ML-RPBE gives Pb₃Zr₅As (101̄0) (space group P6₃/mcm) a RPBE adsorption energy of H of -0.83 eV.

an ML model of the study of adsorption in HSE06 (starting from r2SCAN's structures) gives the (031) surface of YMnSb3 (space group Pbcm) a HSE06 adsorption energy of NH₃ of -1.08 eV.

ML-RPBE gives FeMgB₄ (100) (space group Cmmm) a RPBE adsorption energy of O of -1.38 eV.

an ML model of the study of adsorption in HSE06+D4 (starting from r2SCAN's structures) predicts that Mo₂CrS₄ (112̄) (space group C2/c) has an adsorption energy E_ads of CO calculated using HSE06 with the D4 dispersion correction of -1.27 eV.

ML-RPBE predicts that CoGaPt₂ (100) (space group P2₁) has a RPBE adsorption energy of O of 1.04 eV.

an ML model of the study of adsorption in HSE06 (starting from r2SCAN's structures) predicts that the (110) surface of CaO (space group Fm-3m) has a HSE06 adsorption energy of H of 0.53 eV.

ML-DFT-r2SCAN gives RhCo₃ (201̄) (space group C2/m) a NH₃ adsorption energy (r2SCAN) of -0.90 eV.

an ML model of the study of adsorption in HSE06+D4 (starting from r2SCAN's structures) gives the (001) surface of LaAl5 (space group I4/mmm) a H adsorption energy (HSE06+D4) of -0.26 eV.

an ML model of the study of adsorption in HSE06 (starting from r2SCAN+rVV10's structures) predicts that the (011) surface of Hf2ScN (space group Immm) has a HSE06 adsorption energy of H of -1.25 eV.

ML-RPBE predicts that the (103) surface of NbFe3Al2 (space group P4/mmm) has a RPBE adsorption energy of O of -1.55 eV.

ML-RPBE gives AlY₄ (121) (space group I4/m) a RPBE adsorption energy of H of -0.98 eV.

an ML model of the study of adsorption in HSE06 (starting from r2SCAN's structures) gives Al₃MnN₄ (001) (space group Pm) a HSE06 adsorption energy of H of -1.09 eV.

ML-RPBE gives Cu₄CdSi₂GeS₈ (010) (space group P1̄) a RPBE adsorption energy of H of 0.72 eV.

an ML model of the study of adsorption in HSE06 (starting from r2SCAN's structures) predicts that ZnTaB₂C (111̄) (space group P2₁/c) has a HSE06 adsorption energy of H of -0.58 eV.

an ML model of the study of adsorption in HSE06+D4 (starting from r2SCAN+rVV10's structures) predicts that Ni₃Hf₃Sb₄ (310) (space group I4̄3d) has a S adsorption energy (HSE06+D4) of -2.67 eV.

ML-RPBE predicts that Ir₂TiAs₂ (0001) (space group P6₃/mmc) has a *CO adsorption energy ΔE from RPBE of -1.27 eV.